Machine-learning estimates, not calculations

* HfO2, N interstitial with charge -3, monoclinic: ML-estimated HSE06 activation energy for migration 2.31 eV